At the ML-r²SCAN+rVV10 level, HfIr₃(111) [Pm3̄m] grown on RuTe₂(100) [Pa3̄] (remark: this method failed a lab check) shows a work of separation (WoS) of 2.57 J m⁻².
At the ML-r²SCAN+rVV10 with HSE06 band edges level, Im-3m Ta(100) on Pm-3m ScF3(110), fit 2 (remark: this method failed a lab check) shows an electron injection barrier of 1.83 eV.
According to ML-DFT-r2SCAN, orthorhombic MgNi₃Si₂ [Imm2, orthorhombic] has an intrinsic resistivity at 300 K of 26.1 μΩ cm.
At the ML-r²SCAN+rVV10 with HSE06 band edges level, Sn on the Bi site (Sn_{Bi}) in orthorhombic Bi₂O₂(SeO₃) [Aem2, orthorhombic] (at the defect's most favorable μ limit) (remark: further charges may be stable) shows a defect formation energy at mid-gap of 1.49 eV.
At the ML-DFT-r2SCAN level, monoclinic BaZr₂O₅ [C2/m, monoclinic] shows a me* of 0.95 m₀.
At the ML-DFT-HSE06 level, orthorhombic SO₃ [Ama2, orthorhombic] shows an ε_inf of 2.28.
At the ML-r²SCAN+rVV10 level, In6Ni2As6PdAu3C6 [Pm] shows a bulk modulus of 95 GPa.
According to ML-DFT-r2SCAN, trigonal Ga₃Cu₈H₈Au [P3m1, trigonal] has a plasma frequency of 5.16 eV.
According to ML-r²SCAN+rVV10, melt-quenched amorphous 80.2BaO-19.8Nb₂O₅ (mol%) (remark: a learned potential made the glass) has a mass density (ρ) of 5.13 g cm⁻³.
According to ML-DFT-HSE06, F on the S site (F_{S}) in monoclinic Dy₂OS₂ [P2₁/c, monoclinic] (remark: further charges may be stable; 4f levels left out) has a (1+/0) donor level above the valence band of 3.50 eV.
According to an ML model of a dielectric-dependent hybrid + SOC, the β-Al₁.₂₅In₀.₂₅Ga₀.₅O₃/β-Al₁.₅In₀.₂₅Ga₀.₂₅O₃ heterojunction on β-Al₁.₅Ga₀.₅O₃(010) (remark: this method failed a lab check) has a ΔEv (first layer relative to the second layer) of 0.08 eV.
At the ML-r²SCAN+rVV10 with HSE06 band edges level, SrO(100) [Fm3̄m] on top of BaS(100) [Fm3̄m] shows a ΔEv (film relative to the substrate) of -0.43 eV.
At the ML-r²SCAN+rVV10 with HSE06 band edges level, Sn(100) on Ga2O3(010) (β-gallia structure) shows an electron injection barrier of 0.98 eV.
According to ML-DFT-HSE06, a Be antisite on the Ge site (Be_{Ge}) in tetragonal Rb₂BeGeS₄ [I4̄, tetragonal] (remark: further charges may be stable) has a (0/1−) acceptor level above the valence band of 1.22 eV.
According to ML-DFT-r2SCAN, the YZn₃/InP(110) contact has an interfacial energy per unit area (γ_int) of -0.11 J m⁻².
According to ML-DFT-r2SCAN, amorphous SiO₂/HfO₂ with a mixed-oxide dipole layer (75% Zr, 25% Li) (remark: a learned potential made the glass; this method failed a lab check; the HfO2 is largely crystalline) has a Vth change of -0.362 V.
According to ML-r²SCAN+rVV10, melt-quenched amorphous Sb₇Te₉₃ (remark: a learned potential made the glass) has a Young's modulus of 19.6 GPa.
At the ML-DFT-r2SCAN level, the (1 1 2) tetragonal PrZnGa₃ surface [I4̄m2, tetragonal] shows a work function Φ of 4.07 eV.
According to ML-HSE06 + SOC, the AlAs₀.₁₈₇₅P₀.₁₈₇₅Sb₀.₆₂₅/In₀.₈₁₂₅Al₀.₁₈₇₅As₀.₂₅P₀.₇₅ heterojunction on InP(110) (remark: this method failed a lab check) has a ΔEc (second layer relative to the first layer) of -0.39 eV.
According to ML-DFT-HSE06, N on the Se site (N_{Se}) in tetragonal Zn₂TeSe [P4̄m2, tetragonal] (remark: further charges may be stable) has a (0/1−) acceptor level above the valence band of 0.04 eV.
According to ML-HSE06 on a learned potential's paths, migration of the Sm vacancy in trigonal Sm₂O₂(O₂) [P3̄m1, trigonal] (ion charge: 2, path: the easiest) has a barrier height for migration of 2.22 eV.
At the ML-DFT-r2SCAN level, the (101) surface of Ba5MoN4 [P4/nbm] shows a surface formation energy of 0.36 J m⁻².
At the ML-r²SCAN+rVV10 level, the (01-15) surface of MgCr2Se4 [R-3m] shows a surface formation energy of 0.77 J m⁻².
According to ML-r²SCAN+rVV10 with HSE06 band edges, ScNbO₄(010) [P2/c] on top of CaO(100) [Fm3̄m] has a ΔEv (film relative to the substrate) of -1.04 eV.